Estimated by a model fitted to DFT

Crystal  Functional  Remark  Result
Fd-3m LaNi2(110) on I-42d CuGaS2(110)  ML-estimated r2SCAN+rVV10  this method failed a lab check: work of separation  work per unit area to separate the interface into two free surfaces 2.08 J/m2
P4₂/nmc Zn₃P₂ (001) covered by Fm3̄m Ca (110)  ML-estimated r2SCAN+rVV10  this method failed a lab check: work of separation  work per unit area to separate the interface into two free surfaces 1.91 J/m2
P2/c ScTaO₄ (010) covered by P4₃2₁2 ZnP₂ (001)  ML-estimated r2SCAN+rVV10  -  work per unit area to separate the interface into two free surfaces 1.03 J/m2
Fm3̄m Al (111) covered by Fd3̄m LaMg₂ (110)  ML-estimated r2SCAN+rVV10  -  work per unit area to separate the interface into two free surfaces 2.01 J/m2
P63/mmc Ho(0001) on R-3c Ti2O3(11-20)  ML-estimated r2SCAN+rVV10  -  work per unit area to separate the interface into two free surfaces 2.74 J/m2
P6₃/mmc WS₂ (0001) covered by Fm3̄m CeO₂ (111)  ML-estimated r2SCAN+rVV10  -  work per unit area to separate the interface into two free surfaces 0.37 J/m2
P6₂22 NbSi₂ (0001) covered by P4/mbm YB₄ (110)  ML-estimated r2SCAN+rVV10  -  work per unit area to separate the interface into two free surfaces 3.32 J/m2
P3̄m1 Pr₂O₂S (0001) covered by P3̄m1 Ta₂C (0001)  ML-estimated r2SCAN+rVV10  this method failed a lab check: work of separation  work per unit area to separate the interface into two free surfaces 2.05 J/m2
Fm-3m Co2FeGa(111) on P21/m TaSe3(10-1)  ML-estimated r2SCAN+rVV10  -  work per unit area to separate the interface into two free surfaces 1.63 J/m2
Pt (111)/LiTaO₃ (112̄0) (lithium niobate structure)  ML-estimated r2SCAN+rVV10  this method failed a lab check: a work of adhesion's change between two substrates  reversible work per unit area to separate the interface into two free surfaces 1.33 J/m2
I4/mmm TaNi2(001) on I4/mcm RbN3(101)  ML-estimated r2SCAN+rVV10  this method failed a lab check: work of separation  work per unit area to separate the interface into two free surfaces 0.67 J/m2
P6₃/mcm Hf₅Ge₃ (101̄0) covered by Pnma PtSi (101)  ML-estimated r2SCAN+rVV10  -  work per unit area to separate the interface into two free surfaces 3.89 J/m2
Pnma Pt3Ge2(100) on P21/c BaO2H2(001)  ML-estimated r2SCAN+rVV10  this method failed a lab check: work of separation  work per unit area to separate the interface into two free surfaces 0.86 J/m2
P6₂22 TaGe₂ (101̄0) covered by R3̄m Bi (011̄2)  ML-estimated r2SCAN+rVV10  -  work per unit area to separate the interface into two free surfaces 1.62 J/m2
P2₁/c SrBiO₃ (010) covered by Fd3̄m LiGa (110)  ML-estimated r2SCAN+rVV10  this method failed a lab check: work of separation  work per unit area to separate the interface into two free surfaces 2.82 J/m2
I41/amd YSi2(101) on Pm-3m TbMg(100)  ML-estimated r2SCAN+rVV10  -  work per unit area to separate the interface into two free surfaces 2.58 J/m2
P6₃/mmc Re (0001) covered by Fm3̄m Ir (100)  ML-estimated r2SCAN+rVV10  -  work per unit area to separate the interface into two free surfaces 6.16 J/m2
I4/mmm Y₂BiO₂ (001) covered by Pm3̄m FeRh (100)  ML-estimated r2SCAN+rVV10  -  work per unit area to separate the interface into two free surfaces 2.59 J/m2
Fm3̄m HfN (100) covered by P2₁3 RhSi (110)  ML-estimated r2SCAN+rVV10  -  work per unit area to separate the interface into two free surfaces 2.37 J/m2
Ir(001) on Ti-ended Ti3SiC2(0001) (312 MAX structure)  ML-estimated r2SCAN+rVV10  this method has passed no lab check, and failed one on pairs that react  reversible work per unit area to separate the interface into two free surfaces 6.81 J/m2
Fm-3m PtIn2(111) on P63/mmc AlTi4N3(0001)  ML-estimated r2SCAN+rVV10  -  work per unit area to separate the interface into two free surfaces 3.12 J/m2
Cmcm Hf₃AlN (010) covered by Fm3̄m HgPo (100)  ML-estimated r2SCAN+rVV10  -  work per unit area to separate the interface into two free surfaces 2.97 J/m2
Pm3̄m ThRh₃ (111) covered by Pm3̄m SrHg (110)  ML-estimated r2SCAN+rVV10  -  work per unit area to separate the interface into two free surfaces 2.2 J/m2
P42/mnm IrO2(101) on P-3m1 La2O3(0001)  ML-estimated r2SCAN+rVV10  this method failed a lab check: work of separation  work per unit area to separate the interface into two free surfaces 1.83 J/m2